Estimates, from a fitted model

The ML-estimated enthalpy of formation from the elements characteristic of Cs₂KNdCl₆ (Fm3̄m) is -2.44 eV atom⁻¹.
The ML-estimated enthalpy of formation from the elements characteristic of Co₁.₉Al₁.₁Se₄ is -0.69 eV atom⁻¹.
The ML-estimated enthalpy of formation from the elements characteristic of Ba₃Zn₄P₄C₃O₂₃ is -2.47 eV atom⁻¹.
The ML-estimated enthalpy of formation from the elements characteristic of Cu0.178Ag1.602S is -0.13 eV atom⁻¹.
The ML-estimated enthalpy of formation from the elements characteristic of In3Se5 is -0.62 eV atom⁻¹.
The ML-estimated enthalpy of formation from the elements characteristic of GdTmO₃ is -3.84 eV atom⁻¹.
The ML-estimated enthalpy of formation from the elements characteristic of Rb₃Ba₂Al₈AsO₁₈ is -3.05 eV atom⁻¹.
The ML-estimated enthalpy of formation from the elements characteristic of NaSr₂Al₂AsF₁₆ is -3.38 eV atom⁻¹.
The ML-estimated enthalpy of formation from the elements characteristic of MgO₄Se is -1.67 eV atom⁻¹.
The ML-estimated enthalpy of formation from the elements characteristic of Tm4Mn7O17 is -2.83 eV atom⁻¹.